| formula | space group | theory | remark | result |
|---|---|---|---|---|
| Pb₀.₅Sr₀.₅HfO₃/SrTiO₃ heterojunction, (001) orientation, at the in-plane lattice constant of CaZr₀.₇₅Ti₀.₂₅O₃ | - | an ML model of a dielectric-dependent hybrid+SOC | this method failed a lab check | VBM of the first layer relative to the second layer 0.57 eV |
| PbV electrode on amorphous Al₂O₃ | - | ML-r2SCAN | a learned potential made the glass; this method failed a lab check | effective gate work function φm,eff 4.23 eV |
| BiGaO₃/YIn₀.₇₅Al₀.₂₅O₃ heterojunction, (001) orientation, at the in-plane lattice constant of KTaO₃ | - | an ML model of a dielectric-dependent hybrid+SOC | this method failed a lab check | CBM of the second layer relative to the first layer 1.36 eV |
| N15 Zr16 | Im3̄m | ML-r2SCAN, from the Fermi surface | - | mean plasma energy ħω_p 5.25 eV |
| Hf7 Pb4 Pd8 Pt10 | P3̄ | ML-r2SCAN | - | elastic shear modulus 38.2 GPa |
| P12 Pd1 Pt3 Sn4 Zr4 | Cmm2 | ML-r2SCAN | - | bulk elastic modulus 115 GPa |
| Pd(111)/Al-terminated γ-LiAlO2-structured LiAlO₂(101) interface | - | ML-r2SCAN+rVV10 with HSE06 band edges | - | n-SBH 3.74 eV |
| O14 S1 Te4 Y2 | P1̄ | ML-r2SCAN | - | total (electronic + ionic) dielectric constant 13.0 |